Machine-learning estimates (not simulated directly):

When La2Ni4IrGe3 (P-4m2) is calculated with ML-DFT (r2SCAN), the bandwidth of hyperbolic dispersion is 0.000 eV.

When VWReB6 (R-3m) is calculated with ML-r2SCAN+rVV10, the cohesive energy is 7.04 eV atom⁻¹.

When ordered Al0.5In2.5Te3Rh (P6_3/mmc) is calculated with ML-r2SCAN+rVV10, the average elastic wave velocity vm is 2.17 km s⁻¹.

When In8TcIr6Au10 (P2/m) is calculated with ML-DFT (r2SCAN), the maximum plasma frequency is 4.30 eV.